| crystal | symmetry | theory | strongest infrared line's intensity [km/mol] |
|---|---|---|---|
| BiAlF6 | R-3 | ML-r2SCAN+U and HSE06 | 1395 |
| Bi4TeS5 | C2/m | ML-r2SCAN+rVV10 and r2SCAN | 3460 |